Learned estimates of DFT results for known or invented materials:

Within ML-r2SCAN0, FrCsY2F8 (francium cesium yttrium fluoride) (space group I4_1/a) is found to have an ε(0) of 7.8.
Within ML-r2SCAN, CoNbO4 (cobalt niobium oxide) (space group Pnc2) is found to have an ε(0) of 23.7.
MnLiNa2Ge3I3Br8 (space group P-1) was studied in ML-r2SCAN+rVV10, where its ε(0) equals 22.9.
Within ML-r2SCAN and HSE06, AgBaCl2F8 (space group Imm2) is found to have an ε(0) of 7.5.
Within ML-HSE06, La4Hf3O12 (space group R-3) is found to have an ε(0) of 29.1.
Within ML-r2SCAN, MoScO4F (space group C2/m) is found to have an ε(0) of 9.6.
BaTi2O5 (space group Cm) was studied in ML-HSE06, where its ε(0) equals 35.1.
TlMoBr6 (thallium molybdenum bromide) (space group P-1) was studied in ML-r2SCAN+rVV10 and HSE06, where its ε(0) equals 9.9.
Within ML-HSEsol, Cu3Hf2K4PS11 (space group P-1) is found to have an ε(0) of 9.2.
Na2InVF8 (space group Cmmm) was studied in ML-r2SCAN+U+rVV10 and HSE06, where its ε(0) equals 5.76.
Within ML-HSEsol, MgLiBSe3 (space group Cc) is found to have an ε(0) of 7.0.
Within ML-r2SCAN+U and HSE06, Ni2Cr2O7 (nickel chromium oxide) (space group C2/m) is found to have an ε(0) of 12.4.
LuWN3 (lutetium tungsten nitride) (space group C2/c) was studied in ML-r2SCAN, where its ε(0) equals 15.6.
Ag8Ga7InAl8P40 (space group P-1) was studied in ML-r2SCANh, where its ε(0) equals 13.3.
Within ML-HSE06, Tl2Zn2Se3O12 (space group P2_13) is found to have an ε(0) of 12.4.
Rb2NaVS4 (rubidium sodium vanadium sulfide) (space group Fddd) was studied in ML-r2SCAN and r2SCAN+rVV10, where its ε(0) equals 6.8.